Predictions of a model fitted to DFT (not first-principles results).

Crystal  Space group  Case  Theory  Result
NbNiRh<sub>2</sub>  R-3m  -  ML-DFT (r2SCAN)  plasma frequency 3.6 eV
(100) Be<sub>2</sub>Ge<sub>5</sub>N<sub>8</sub> surface  P2<sub>1</sub>/m  from the bulk band edges  ML-hybrid DFT (HSE06)  ionization energy 6.7 eV